Rough figures, taken from calculations and perturbed at random.

Turning to Cu_i at the Si0.75Ge0.25/Si(110) heterointerface (1.19×10¹⁴ cm⁻²) (remark: the alloy is an ordered stand-in), the approximate r²SCAN ΔE_seg (Si0.75Ge0.25 bulk → interface) amounts to about -0.1 eV.
Going by approximate r2SCAN with hybrid band edges, the valence band offset (VBO, hole barrier) for an a-Hf0.5Ti0.5O1.71N0.19/GaN gate stack (remark: a learned potential made the glass) should be about 0.11 eV.
Turning to the P_Si-P_Si complex in beta-Si3N4, the approximate HSE06 complex binding energy (isolated defects minus complex) for neutral pair from neutral constituents amounts to about 2.7 eV.
In the case of F-43m GaP(111)B on P-3m1 La2O3(0001), the CBO (film relative to the substrate) from approximate r2SCAN+rVV10 with HSE06 band edges is about -1.1 eV.
